Surrogate-model predictions

We ran ML-predicted r²SCAN+rVV10 on Cmcm CaSO4 (100) grown on P-3m1 MgCl2 (0001) and found that its work of separation is 0.21 J/m².
When P-3m1 Sm2O2S (0001) grown on Pnnm OsP2 (010) is calculated with ML-predicted r²SCAN+rVV10, the work of separation is 1.08 J/m².